Ba₂MnO₆RaSb₂ (Cmcm), T/K = 300; ML-r²SCAN+U; 100 × τ_4ph⁻¹/τ_total⁻¹ for heat-carrying modes 12.2
AlIrLaO₆ (P3̄1c), T/K = 300; ML-r2SCAN; 100 × τ_4ph⁻¹/τ_total⁻¹ for heat-carrying modes 5.53
NbO₃Sc (Pca2₁), T/K = 300; ML-r2SCAN; 100 × τ_4ph⁻¹/τ_total⁻¹ for heat-carrying modes 2.64
CaMgO₄Sn (Pnma), T/K = 300; ML-r²SCAN+U; 100 × τ_4ph⁻¹/τ_total⁻¹ for heat-carrying modes 5.17
CrPtS₄ (P1), T/K = 300; ML-r²SCAN+rVV10; 100 × τ_4ph⁻¹/τ_total⁻¹ for heat-carrying modes 4.13
Ba₄Cs₃O₈Ti (R3), T/K = 300; ML-r2SCAN; 100 × τ_4ph⁻¹/τ_total⁻¹ for heat-carrying modes 10.0
KAgUSe3 (Cmcm), at 300 K; ML-r²SCAN+rVV10; 100 × τ_4ph⁻¹/τ_total⁻¹ for heat-carrying modes 14.1
C₃Ca₃Se (P1), T/K = 300; ML-r2SCAN; 100 × τ_4ph⁻¹/τ_total⁻¹ for heat-carrying modes 14.1